Output of a DFT surrogate for materials that may not exist (not calculations)

ML-r²SCAN run on ScZr5N6 (space group C2/m) finished: predicted VBM–CBM gap = 0.0 eV
ML-r²SCAN run on Pd4Ag3Te(110) surface (space group #139) finished: workfunction = 4.6 eV
ML-r²SCAN run on Cr4Te3 (space group #221) finished: formation energy from the elements = -0.1 eV atom⁻¹
ML-DD-r²SCANH with spin-orbit coupling run on BaAgPuSe3 (space group #63) finished: predicted VBM–CBM gap = 1.6 eV
ML-r²SCAN with HSE06's shift run on amorphous Ga80Se20 oxide (remark: a learned potential made the glass; this method failed a lab check) finished: predicted Eg (Tauc) = 3.9 eV
ML-r²SCAN run on GdAu2O5F3 (space group #12) finished: ion-clamped dielectric constant = 4.1
ML-HSE06 run on SiPN3 (space group #24) finished: static εr = 7
ML-r²SCAN run on Ti3VGa4 (space group #44) finished: plasma frequency = 2.4 eV
ML-r²SCAN+rVV10 run on Pm-3m NiAl(111) on C2/m HgCdO2(100) (remark: this method failed a lab check) finished: interface separation energy = 2.9 J/m²
ML-r²SCAN+rVV10 run on BiCr2Se4 (space group #74), for T = 300 K finished: isotope-pure lattice thermal conductivity (LTC) = 3 W m-1 K-1
ML-HSE06 + SOC run on AlSb/CdSe heterojunction, pseudomorphic on AlSb(001) (remark: this method failed a lab check) finished: conduction-band offset (CdSe minus AlSb) = -1.3 eV
ML-r²SCAN run on YIr/Si (110) interface finished: interfacial energy = -0.1 J/m²